1. Er$_{3}$Si$_{5}$/In$_{2}$AsP (110) metal-semiconductor junction: ML-r2SCAN meta-GGA interfacial energy -0.08 J m⁻²